{"formula": "AlSb", "sg": "F-43m, No. 216", "case": "Sb-on-Al antisite (SbAl), in the growth that favours it most", "xc": "ML-r2SCAN+rVV10 with HSE06 band edges", "remark": "further charges may be stable", "formation energy with Fermi level at valence band top (charge +2) [eV]": 0.2}
{"formula": "In2SiO5", "sg": "Cmcm", "case": "Tm on In's site, in the growth that favours it most", "xc": "ML-r2SCAN with HSE06 band edges", "remark": "further charges may be stable", "formation energy with Fermi level at valence band top (charge +2) [eV]": -0.2}
{"formula": "CdSnP2", "sg": "I-42d, No. 122", "case": "native P interstitial (P_i), in the growth that favours it most", "xc": "ML-r2SCAN with HSE06 band edges", "remark": "further charges may be stable", "formation energy with Fermi level at valence band top (charge +2) [eV]": 2.0}
{"formula": "ScAlO3", "sg": "R-3, No. 148", "case": "vacancy on the O sublattice (VO), in the growth that favours it most", "xc": "ML-r2SCAN with HSE06 band edges", "remark": "further charges may be stable", "formation energy with Fermi level at valence band top (charge +2) [eV]": -6.3}
{"formula": "InBiO3", "sg": "R-3c, No. 167", "case": "native In interstitial (In_i), in the growth that favours it most", "xc": "ML-r2SCAN with HSE06 band edges", "remark": "further charges may be stable", "formation energy with Fermi level at valence band top (charge +2) [eV]": 0.6}
{"formula": "Ca2SnO4", "sg": "Pbam, No. 55", "case": "Al atom occupying a Sn lattice site (AlSn), in the growth that favours it most", "xc": "ML-r2SCAN with HSE06 band edges", "remark": "further charges may be stable", "formation energy with Fermi level at valence band top (charge +2) [eV]": 0.8}
{"formula": "ordered Ga0.5Al0.5N", "sg": "I-42d, No. 122", "case": "Cr atom occupying a Ga lattice site (CrGa), in the growth that favours it most", "xc": "ML-r2SCAN with HSE06 band edges", "remark": "further charges may be stable", "formation energy with Fermi level at valence band top (charge +2) [eV]": -1.4}
{"formula": "Sr3Al2As4", "sg": "C2/c", "case": "interstitial Al, in the growth that favours it most", "xc": "ML-r2SCAN+rVV10 with HSE06 band edges", "remark": "further charges may be stable", "formation energy with Fermi level at valence band top (charge +2) [eV]": 1.2}
{"formula": "Bi2TeSe2", "sg": "R-3m", "case": "Sb on Se's site, in the growth that favours it most", "xc": "ML-r2SCAN+rVV10 with HSE06 band edges", "remark": "further charges may be stable", "formation energy with Fermi level at valence band top (charge +2) [eV]": 0.6}
{"formula": "Ni2Mo3O8", "sg": "P6_3mc, No. 186", "case": "vacancy on the Mo sublattice (VMo), in the growth that favours it most", "xc": "ML-r2SCAN with HSE06 band edges", "remark": "further charges may be stable", "formation energy with Fermi level at valence band top (charge +2) [eV]": 1.3}
{"formula": "Ni2MoO4(TeO3)", "sg": "P2_1, No. 4", "case": "Mo-on-Te antisite (MoTe), in the growth that favours it most", "xc": "ML-r2SCAN with HSE06 band edges", "remark": "further charges may be stable", "formation energy with Fermi level at valence band top (charge +2) [eV]": -2.3}
{"formula": "MgSc2S4", "sg": "Cmcm, No. 63", "case": "vacancy on the S sublattice (VS), in the growth that favours it most", "xc": "ML-r2SCAN with HSE06 band edges", "remark": "further charges may be stable", "formation energy with Fermi level at valence band top (charge +2) [eV]": -1.9}
{"formula": "Ca3W2O9", "sg": "C2/c, No. 15", "case": "native O interstitial (O_i), in the growth that favours it most", "xc": "ML-r2SCAN with HSE06 band edges", "remark": "further charges may be stable", "formation energy with Fermi level at valence band top (charge +2) [eV]": 0.0}
{"formula": "Ag3NbS4", "sg": "P-43m, No. 215", "case": "Nb-on-Ag antisite (NbAg), in the growth that favours it most", "xc": "ML-r2SCAN with HSE06 band edges", "remark": "further charges may be stable", "formation energy with Fermi level at valence band top (charge +2) [eV]": 2.2}
{"formula": "alpha-PbO2-type ZnF2", "case": "S atom occupying a F lattice site (SF), in the growth that favours it most", "xc": "ML-r2SCAN with HSE06 band edges", "remark": "further charges may be stable", "formation energy with Fermi level at valence band top (charge +2) [eV]": -1.5}
{"formula": "Mg3Zn3Te2O12", "sg": "Ia-3d", "case": "Mg vacancy, in the growth that favours it most", "xc": "ML-r2SCAN with HSE06 band edges", "remark": "further charges may be stable", "formation energy with Fermi level at valence band top (charge +2) [eV]": 2.6}
{"formula": "SrIn2S4", "sg": "Cccm, No. 66", "case": "Ta atom occupying an In lattice site (TaIn), in the growth that favours it most", "xc": "ML-r2SCAN with HSE06 band edges", "remark": "further charges may be stable", "formation energy with Fermi level at valence band top (charge +2) [eV]": -2.0}
{"formula": "Ga4TiO8", "sg": "C2/m, No. 12", "case": "vacancy on the O sublattice (VO), in the growth that favours it most", "xc": "ML-r2SCAN with HSE06 band edges", "remark": "further charges may be stable", "formation energy with Fermi level at valence band top (charge +2) [eV]": -4.9}
{"formula": "ordered Hf0.75Ti0.25O2", "sg": "I-42m, No. 121", "case": "N atom occupying an O lattice site (NO), in the growth that favours it most", "xc": "ML-r2SCAN with HSE06 band edges", "remark": "further charges may be stable", "formation energy with Fermi level at valence band top (charge +2) [eV]": -1.6}
{"formula": "Zn2AlAsSe2", "sg": "C222, No. 21", "case": "vacancy on the Se sublattice (VSe), in the growth that favours it most", "xc": "ML-r2SCAN+rVV10 with HSE06 band edges", "remark": "further charges may be stable", "formation energy with Fermi level at valence band top (charge +2) [eV]": 0.6}
{"formula": "CdIn2GeAs4", "sg": "I-42m", "case": "Mn on In's site, in the growth that favours it most", "xc": "ML-r2SCAN+rVV10 with HSE06 band edges", "remark": "further charges may be stable", "formation energy with Fermi level at valence band top (charge +2) [eV]": 1.4}
{"formula": "SnSeS", "sg": "F-43m, No. 216", "case": "native Se interstitial (Se_i), in the growth that favours it most", "xc": "ML-r2SCAN with HSE06 band edges", "remark": "further charges may be stable", "formation energy with Fermi level at valence band top (charge +2) [eV]": 0.1}
{"formula": "ordered Ba0.5Sr0.5CO3", "sg": "P2_1/m, No. 11", "case": "vacancy on the O sublattice (VO), in the growth that favours it most", "xc": "ML-r2SCAN with HSE06 band edges", "remark": "further charges may be stable", "formation energy with Fermi level at valence band top (charge +2) [eV]": -2.7}
{"formula": "GePO3F", "sg": "P2_1/c, No. 14", "case": "native Ge interstitial (Ge_i), in the growth that favours it most", "xc": "ML-r2SCAN+rVV10 with HSE06 band edges", "remark": "further charges may be stable", "formation energy with Fermi level at valence band top (charge +2) [eV]": -1.3}